Take the ML-estimated elastic constant C13 of NiClF to be 22.1 gigapascals.